Estimates from a network trained on simulations.

Task: estimate the ML-r2SCAN+rVV10 result for a TaAs(103)/WC(11-20) junction (remark: this method failed a lab check).
Answer: work of separation 3.02 J/m²

Task: estimate the ML-r²SCAN result for triclinic K4Rb4ZnPd3F22 (P-1).
Answer: hole mass 23.0 m_e

Q: What does ML-HSE06 with spin–orbit coupling give for In0.0625Ga0.9375P0.9375Sb0.0625/GaAs0.375P0.625 on Ge(110) (remark: this method failed a lab check)?
A: The hole barrier from the first layer into the second is -0.01 eV.

Task: estimate the ML-r²SCAN result for a neutral Ir vacancy in CaIr2Si2 (I4/mmm) (Ir-rich).
Answer: formation energy 2.90 eV